{"compound": "Er₂CoGa₈", "space_group": "P4/mmm", "method": "ML-r²SCAN", "shear modulus [GPa]": 54}
{"compound": "Sc₆GeAs₃S₂", "space_group": "C2/m", "method": "ML-r²SCAN", "shear modulus [GPa]": 63}
{"compound": "VMn₅In₄", "space_group": "P4/mmm", "method": "ML-r²SCAN", "shear modulus [GPa]": 40.6}
{"compound": "Mg₂Al₆In", "space_group": "P4₂/mnm", "method": "ML-GGA-PBEsol", "shear modulus [GPa]": 23.1}
{"compound": "Ag₂BeGeTe₃Se", "space_group": "Cm", "method": "ML-r²SCAN+rVV10", "shear modulus [GPa]": 17.3}
{"compound": "Pd₃In₄", "space_group": "R3̄m", "method": "ML-r²SCAN", "shear modulus [GPa]": 31.3}
{"compound": "Cu₂TiTa₃O₁₁", "space_group": "Cc", "method": "ML-r²SCAN+U", "shear modulus [GPa]": 74}
{"compound": "DyCu₂Ga₂", "space_group": "I4/mmm", "method": "ML-r²SCAN", "shear modulus [GPa]": 40.6}
{"compound": "Cr₂₁Te₈", "space_group": "I4/m", "method": "ML-r²SCAN", "shear modulus [GPa]": 34.6}
{"compound": "Sn₂Ge₁₀Mo₁₂O₃", "space_group": "P1", "method": "ML-r²SCAN", "shear modulus [GPa]": 85}
{"compound": "RbLi6Ti12B32", "space_group": "R3m", "method": "ML-r²SCAN", "shear modulus [GPa]": 80}
{"compound": "TaZnAl", "space_group": "F4̄3m", "method": "ML-r²SCAN", "shear modulus [GPa]": 81}
{"compound": "Sc₂CuS", "space_group": "R3̄m", "method": "ML-r²SCAN", "shear modulus [GPa]": 40.4}
{"compound": "Sc₈O₇", "space_group": "P2/c", "method": "ML-r²SCAN+rVV10", "shear modulus [GPa]": 96}
{"compound": "Rh₂Ge₃S₃", "space_group": "R3̄", "method": "ML-r²SCAN+rVV10", "shear modulus [GPa]": 78}
{"compound": "WB₂S₄", "space_group": "P3", "method": "ML-r²SCAN+rVV10", "shear modulus [GPa]": 40.1}
{"compound": "TaCo₄SbAs₃P₂", "space_group": "P3m1", "method": "ML-r²SCAN+rVV10", "shear modulus [GPa]": 70}
{"compound": "KMo(SO4)2", "space_group": "P-3", "method": "ML-r²SCAN+U", "shear modulus [GPa]": 20.7}
{"compound": "Nb4AuZnC2", "space_group": "P-6m2", "method": "ML-r²SCAN", "shear modulus [GPa]": 84}
{"compound": "La₂Pd₃Pt", "space_group": "R3̄m", "method": "ML-r²SCAN", "shear modulus [GPa]": 37.9}
{"compound": "Na₃HgBi", "space_group": "P2₁/m", "method": "ML-r²SCAN+rVV10", "shear modulus [GPa]": 11.8}
{"compound": "Sc₅Ti₃Cr₃N₁₂", "space_group": "I4/mmm", "method": "ML-r²SCAN", "shear modulus [GPa]": 173}
{"compound": "Ca3In4Cu3Pd4Au3", "space_group": "I4/mmm", "method": "ML-r²SCAN", "shear modulus [GPa]": 23.5}
{"compound": "Cs₄La₂MgI₁₂", "space_group": "R3̄c", "method": "ML-r²SCAN+D4", "shear modulus [GPa]": 5.9}